Surrogate-model predictions

Compound, Space group, Case, Theory, Remark, Result
Ge, -, complex formed by a substitutional tellurium atom and vanadium in an interstitial position, ML-HSE06, -, "E_bind (isolated defects minus complex) for p-type limit, EF = Ev -0.57 eV"
zinc-blende ZnS, -, "V_Zn-mediated Ti_Zn diffusion, q=0", ML-r2SCAN, -, migration barrier 1.49 eV
m-ZrO₂, -, complex formed by zirconium-site lutetium and oxygen-site nitrogen, ML-HSE06, -, E_bind (isolated defects minus complex) for (Lu_Zr–N_O) (q = +4) from Lu_Zr (q = -1) + N_O (q = +5) 1.17 eV
Si, -, complex formed by a substitutional boron atom and chlorine in an interstitial position, surrogate HSE06, -, "E_bind (isolated defects minus complex) for p-type limit, EF = Ev 0.77 eV"
zinc-blende AlAs, F-43m, B on Al's site next to Na on Al's site, ML-predicted HSE06, -, "E_bind (isolated defects minus complex) for p-type limit, EF = Ev 0.41 eV"
monoclinic HfO₂, -, complex formed by hafnium-site rhenium and hafnium-site tungsten, estimated HSE06, shallow levels aren't counted, (+5/+4) transition level above the valence band 1.44 eV
θ-Al2O3, C2/m, Ca on Al's site next to a vacancy of Al, estimated HSE06, -, E_bind (isolated defects minus complex) for neutral defects 1.5 eV
β-Ga₂O₃, C2/m, complex formed by gallium-site calcium and an oxygen-site vacancy, surrogate HSE06, shallow levels aren't counted, (+1/-1) transition level above the valence band 3.27 eV
3C-SiC, -, complex formed by silicon-site boron and silicon-site sulfur, ML-HSE06, -, E_bind (isolated defects minus complex) for (B_Si–S_Si) (q = +1) from B_Si (q = -1) + S_Si (q = +2) 1.12 eV
GaN, P63mc, "Ru migration by the interstitial mechanism, wurtzite, charge +1", ML-predicted HSE06, -, migration barrier 1.32 eV
anatase (TiO₂), -, complex formed by titanium-site arsenic and titanium-site zirconium, ML-HSE06, shallow levels aren't counted, (+1/-1) transition level below the conduction band 0.32 eV
InGaZnO4, P2/m, "vacancy of In next to a vacancy of Zn, an ordered alloy", ML-estimated HSE06, shallow levels aren't counted, (-1/-2) double acceptor level above the valence band 1.56 eV
α-quartz SiO₂, -, complex formed by silicon-site germanium and lithium in an interstitial position, ML-HSE06, shallow levels aren't counted, (+1/-1) transition level above the valence band 5.45 eV
GaAs, F-43m, "vanadium migration by the interstitial mechanism, zinc-blende, charge 0", ML-estimated HSE06, -, migration barrier 1.16 eV
tetragonal rutile SnO₂, -, complex formed by oxygen-site nitrogen and tin-site titanium, estimated HSE06, shallow levels aren't counted, (+5/+4) transition level below the conduction band 2.13 eV
beta-Si₃N₄, -, complex formed by a silicon-site vacancy and sodium in an interstitial position, surrogate HSE06, shallow levels aren't counted, (-1/-2) double acceptor level below the conduction band 3.66 eV
sinoite (Si₂N₂O), -, complex formed by silicon-site boron and silicon-site yttrium, ML-HSE06, shallow levels aren't counted, (+1/0) donor level above the valence band 0.52 eV
2H-MoS₂, P6₃/mmc, complex formed by molybdenum-site beryllium and molybdenum-site tin, surrogate HSE06, -, E_bind (isolated defects minus complex) for (Be_Mo–Sn_Mo) (q = -1) from Be_Mo (q = 0) + Sn_Mo (q = -1) 0.91 eV
AlN, P63mc, "Hf migration by the interstitial mechanism, wurtzite, charge +2", ML-estimated r2SCAN, -, migration barrier 2.11 eV
α-quartz GeO₂, -, "Wᵢ migration, q=0", ML-HSE06, -, migration barrier 1.8 eV
zinc-blende BAs, -, "Cuᵢ migration, q=0", ML-estimated HSE06, -, migration barrier 1.1 eV
bixbyite In₂O₃, Ia3̄, complex formed by indium-site beryllium and indium-site zinc, surrogate HSE06, -, E_bind (isolated defects minus complex) for neutral defects 1.09 eV
hexagonal La2O3, P-3m1, Cu on La's site next to K on La's site, ML-predicted HSE06, -, E_bind (isolated defects minus complex) for (Cu_La–K_La) (q = -2) from Cu_La (q = 0) + K_La (q = -2) 0.68 eV
InP, -, complex formed by indium-site gallium and phosphorus-site sulfur, ML-HSE06, -, E_bind (isolated defects minus complex) for EF = Ev + Eg/2 -0.03 eV